Estimated by a model fitted to DFT

We ran ML-HSE06 on a nearest-neighbor pair of Ti in place of one Zr atom and a Ba_Zr substitution in HfZrO4 (Pc) (an ordered alloy) (remark: shallow levels aren't counted) and found that its location of ε(0/-2) above the valence band edge is 1.67 eV.

We ran ML-estimated HSE06 on C substituting for N next to Sn on the Si site in β-Si3N4 (P63/m) (remark: shallow levels aren't counted) and found that its transition level above valence band (-1/-3) is 4.9 eV.

We ran surrogate HSE06 on Na at an interstitial site in the first coordination shell of Ge on the B sublattice in cubic BN (remark: shallow levels aren't counted) and found that its transition level above valence band (+2/+1) is 4.09 eV.

We ran ML-estimated HSE06 on one Ga atom in place of a host Ge atom paired with an extra Mn atom between lattice sites at nearest-neighbour distance in germanium (remark: shallow levels aren't counted) and found that its +1/0 level, VBM-referenced is 0.55 eV.

When a vacancy on the Hf sublattice adjacent to B at a site normally held by Hf in monoclinic HfO2 (P21/c) is calculated with ML-predicted HSE06 (remark: shallow levels aren't counted), the energy of the -1/-3 transition above the valence band top is 2.04 eV.

We ran estimated HSE06 on the 1NN complex of Pt at a site normally held by Si with one Au atom in place of a host Si atom in silicon (remark: shallow levels aren't counted) and found that its +1/0 ionization level above the VBM is 0.31 eV.

We ran estimated HSE06 on Cl on O's site next to interstitial Ni in alpha-Al2O3 (remark: shallow levels aren't counted) and found that its (+4/+3) level measured from the valence band maximum is 0.41 eV.

When a nearest-neighbor pair of a Sc_In substitution and P replacing a Zn atom in InGaZnO4 (P2/m) (an ordered alloy) is calculated with surrogate HSE06 (remark: shallow levels aren't counted), the position of the +3/+1 level above the VBM is 2.31 eV.